Rough figures, taken from calculations and perturbed at random

1. m-HfO2, first-neighbour pair formed by Sn substituting for Hf and substitutional Al on the Hf site: approximate HSE06 defect-pair binding energy for Al_Hf(-1) + Sn_Hf(-2) → Al_Hf–Sn_Hf(-3) 0.24 eV